{"formula": "junction between CaHfO3 and YGaO3, coherently strained to (001)-oriented KNbO3", "xc": "an ML model of a dielectric-dependent hybrid + SOC", "remark": "this method failed a lab check", "conduction band step from the first layer to the second layer [eV]": -0.7}
{"formula": "orthorhombic EuEr2W4Se2S10", "sg": "Pnma", "case": "S antisite on the Er site, at the chemical potential limit most favorable to the defect", "xc": "ML-r2SCAN with HSE06 band edges", "remark": "further charges may be stable", "E_form (E_F at midgap) [eV]": 2.1}
{"formula": "tetragonal PbPr2Se4", "sg": "I-42d", "case": "(102) facet", "xc": "ML-r2SCAN+rVV10", "surface energy per unit area [J/m2]": 0.7}
{"formula": "cubic Co", "sg": "Fm-3m", "case": "Nb as a dilute alloying solute", "xc": "ML-r2SCAN", "E_sol relative to the pure solute element [eV]": 0.1}
{"formula": "glassy (Al2O3)0.373(TiO2)0.269(SiO2)0.239(B2O3)0.119", "xc": "ML-r2SCAN", "remark": "a learned potential made the glass", "static dielectric constant ε_0": 8}
{"formula": "KPrO2 (10-14)/Sr2SnS4 (010) interface", "xc": "ML-r2SCAN+rVV10 with HSE06 band edges", "remark": "4f levels left out", "valence band step from the substrate to the film [eV]": -0.2}
{"formula": "monoclinic SiPb2SeS2", "sg": "C2/m", "xc": "ML-HSE06", "predicted bandgap [eV]": 0.9}
{"formula": "ZrNi3/AlGaN2 (10-10) Schottky junction", "xc": "ML-r2SCAN", "interface energy [J/m2]": 1.2}